Values estimated by a neural network for possibly hypothetical materials:

[an ML model of the study of a defect (r2SCAN, against HSE06's band edges)] triclinic bismuth tantalum oxide Bi7Ta3O18 (P1, no. 1), zinc at an interstitial site (remark: further charges may be stable): E_form (mid-gap Fermi level, growth conditions favoring the defect) = 1.12 eV
[ML-r2SCAN with HSE06 band edges] tetragonal neodymium sulfide Nd10S19 (P42/n, no. 86), hydrogen at an interstitial site, at the chemical potential limit most favorable to the defect (remark: further charges may be stable): formation energy for E_F in the middle of the band gap = 1.05 eV
[an ML model of the study of a defect (r2SCAN, against HSE06's band edges)] PdF2-type MgF2, substitutional gold on the fluorine site (remark: further charges may be stable): E_form (mid-gap Fermi level, growth conditions favoring the defect) = 4.73 eV
[ML-r2SCAN with HSE06 band edges] trigonal strontium calcium arsenide SrCa2As2 (P-3m1, no. 164), arsenic self-interstitial, at the chemical potential limit most favorable to the defect (remark: further charges may be stable): formation energy for E_F in the middle of the band gap = 2.13 eV
[an ML model of the study of a defect (r2SCAN, against HSE06's band edges, with one trapped carrier's self-interaction removed)] orthorhombic cesium lanthanum zinc telluride CsLaZnTe3 (Cmcm, no. 63), substitutional lithium on the zinc site (remark: further charges may be stable): E_form (mid-gap Fermi level, growth conditions favoring the defect) = -0.21 eV
[an ML model of the study of a defect (r2SCAN+rVV10, against HSE06's band edges)] monoclinic Bi3SbTe6 (P21/m, no. 11), yttrium at an interstitial site (remark: further charges may be stable): E_form (mid-gap Fermi level, growth conditions favoring the defect) = 1.32 eV
[an ML model of the study of a defect (r2SCAN, against HSE06's band edges)] cubic copper tantalum sulfide Cu3TaS4 (P-43m, no. 215), substitutional phosphorus on the sulfur site (remark: further charges may be stable): E_form (mid-gap Fermi level, growth conditions favoring the defect) = 1.18 eV
[ML-r2SCAN with HSE06 band edges] monoclinic CaSiO3 (C2/c, no. 15), substitutional europium on the calcium site, at the chemical potential limit most favorable to the defect (remark: further charges may be stable): formation energy for E_F in the middle of the band gap = -0.08 eV
[an ML model of the study of a defect (r2SCAN+rVV10, against HSE06's band edges)] cubic magnesium scandium telluride MgSc2Te4 (Fd-3m, no. 227), lithium at an interstitial site (remark: further charges may be stable): E_form (mid-gap Fermi level, growth conditions favoring the defect) = -0.15 eV
[ML-r2SCAN with HSE06 band edges] cubic magnesium lanthanum oxide MgLa2O4 (Fd-3m, no. 227), substitutional fluorine on the oxygen site, at the chemical potential limit most favorable to the defect (remark: further charges may be stable): formation energy for E_F in the middle of the band gap = -1.35 eV
[ML-r2SCAN with HSE06 band edges] trigonal lutetium silver telluride LuAgTe2 (P3m1, no. 156), lutetium antisite on the tellurium site, at the chemical potential limit most favorable to the defect (remark: further charges may be stable): formation energy for E_F in the middle of the band gap = 4.08 eV
[ML-r2SCAN with HSE06 band edges] Ra4ScCoCu2O8 (P-1), interstitial Ra, in the growth that favours it most (remark: further charges may be stable): formation energy for E_F in the middle of the band gap = 4.30 eV
[ML-r2SCAN with HSE06 band edges] tetragonal Sr3GeO5 (P4/ncc, no. 130), substitutional lithium on the strontium site, at the chemical potential limit most favorable to the defect (remark: further charges may be stable): formation energy for E_F in the middle of the band gap = 0.34 eV
[ML-r2SCAN with HSE06 band edges] monoclinic neodymium copper sulfide NdCuS2 (P21/c, no. 14), substitutional zirconium on the neodymium site, at the chemical potential limit most favorable to the defect (remark: further charges may be stable): formation energy for E_F in the middle of the band gap = 0.89 eV
[ML-r2SCAN+rVV10 with HSE06 band edges] hexagonal tungsten molybdenum selenide W7MoSe16 (P-6m2, no. 187), substitutional rhenium on the molybdenum site, at the chemical potential limit most favorable to the defect (remark: further charges may be stable): formation energy for E_F in the middle of the band gap = 0.71 eV
[ML-r2SCAN with HSE06 band edges] AlSiO3 (P-31m), Br on O's site, in the growth that favours it most (remark: further charges may be stable): formation energy for E_F in the middle of the band gap = 2.89 eV
[an ML model of the study of a defect (r2SCAN+rVV10, against HSE06's band edges, with one trapped carrier's self-interaction removed)] orthorhombic sodium niobium oxide Na3NbO4 (Pmn21, no. 31), substitutional carbon on the oxygen site (remark: further charges may be stable): E_form (mid-gap Fermi level, growth conditions favoring the defect) = 4.08 eV
[an ML model of the study of a defect (r2SCAN, against HSE06's band edges)] orthorhombic cesium zinc sulfide Cs2Zn3S4 (Ibam, no. 72), substitutional lithium on the zinc site (remark: further charges may be stable): E_form (mid-gap Fermi level, growth conditions favoring the defect) = -0.48 eV
[an ML model of the study of a defect (r2SCAN, against HSE06's band edges, with one trapped carrier's self-interaction removed)] monoclinic niobium oxide Nb2O5 (C2/c, no. 15), carbon at an interstitial site (remark: further charges may be stable): E_form (mid-gap Fermi level, growth conditions favoring the defect) = -1.40 eV
[ML-r2SCAN with HSE06 band edges] tetragonal thallium indium aluminum phosphide Tl2InAlP4 (I-4, no. 82), thallium-site vacancy, at the chemical potential limit most favorable to the defect (remark: further charges may be stable): formation energy for E_F in the middle of the band gap = 2.36 eV
[ML-r2SCAN with HSE06 band edges] hexagonal BP (P63mc, no. 186), substitutional oxygen on the phosphorus site, at the chemical potential limit most favorable to the defect (remark: further charges may be stable): formation energy for E_F in the middle of the band gap = 4.67 eV
[ML-r2SCAN+rVV10 with HSE06 band edges] rhombohedral As2SSe2 (R3m, no. 160), selenium antisite on the sulfur site, at the chemical potential limit most favorable to the defect (remark: further charges may be stable): formation energy for E_F in the middle of the band gap = -0.04 eV
[an ML model of the study of a defect (r2SCAN, against HSE06's band edges)] YSc3O6 (Ia-3), Zr on Y's site (remark: further charges may be stable): E_form (mid-gap Fermi level, growth conditions favoring the defect) = -1.83 eV
[ML-r2SCAN+rVV10 with HSE06 band edges] trigonal mercury selenide HgSe (P3221, no. 154), selenium-site vacancy, at the chemical potential limit most favorable to the defect (remark: further charges may be stable): formation energy for E_F in the middle of the band gap = 0.81 eV